All results below come from a machine-learned surrogate that estimates what the named method would give; none is a calculation or measurement. Some random noise has been added.

ML-HSE06 neutral complex binding energy for the 1NN complex of one N atom in place of a host O atom with the Si_O substitutional defect in bixbyite In2O3: 1.4 eV.
The ML-r2SCAN segregation energy per dopant atom for interstitial Li at the boundary between Si(110) and a film of V3Si (remark: an idealized interface) is about -0.5 eV.
For reference, the ML-r2SCAN dopant segregation energy (best interface site relative to the semiconductor interior, negative if the interface is preferred) for N substituting for Si located at the Si(111)/Yb3Ge5 boundary (remark: an idealized interface) is -1.4 eV.
For the minimum segregation energy (interface minus semiconductor interior, at the most favourable site) of a single B atom replacing Si at the junction of Zn and Si(001) (remark: an idealized interface), ML-r2SCAN yields about -0.5 eV.
For the defect binding energy (pair and separate parts all uncharged, positive means bound) for the nearest-neighbour pair of the V_O defect and one S atom in an interstitial position in Sc2O3 (Ia-3), the ML-HSE06 value is 7.5 eV.
In ML-HSE06, the neutral-pair binding energy (positive when the pair is more stable than its separate neutral parts) associated with a single Sr atom replacing In immediately neighbouring one Mg atom in place of a host Ga atom in InGaAs2 is 0.2 eV.
For silicon containing Zr at an interstitial site attached to a dopant-vacancy complex of composition SeV, the trap binding energy (last interstitial only, all species neutral, positive if trapped) expected from ML-HSE06 is 2.70 eV.
